Estimates, from a fitted model

For each compound: ML-estimated melting point T_m [K]; ML-estimated polycrystalline bulk modulus [GPa]; ML-estimated enthalpy of formation [eV/atom]
PdCs2S2: 1089 32.6 -1.07
Ga3Te4 (I-43d): 1033 29.4 -0.56
ScBi0.8Al0.2O3: 1649 118 -2.74
WHg2O5: 972 64 -1.35
SFe2: 1279 115 -0.32
CdTaNd: 1508 80 -0.11
W6RhC3Cl27: 531 13.1 -0.83
Ge0.95S0.05Se0.95: 846 35.6 -0.28